# A fitted model's guesses (not calculations)

When YAgIn₄Pd (P4/mmm, tetragonal) is calculated with ML-r2SCAN meta-GGA, the elastic stiffness C33 is 112 GPa.
We ran ML-r2SCAN meta-GGA on ITi₇O₁₆ (P1, triclinic) and found that its energy of cohesion is 6.20 eV atom⁻¹.
When a neutral La monovacancy (VLa) in La₄GeSe₃ (Pm3̄m, cubic) is calculated with ML-r²SCAN+rVV10, the net magnetic moment of the vacancy supercell relative to the pristine supercell is 0.002 μ_B.
When Ba₃Au₃Sn₈ (Immm, orthorhombic) is calculated with ML-r2SCAN meta-GGA, the hyperbolic spectral bandwidth Δ(ħω) is 0.000 eV.